Formula, Symmetry, Method, Estimated band-gap energy [eV]
Ti2HP, "P21/m, no. 11", ML-r2SCAN, 0.00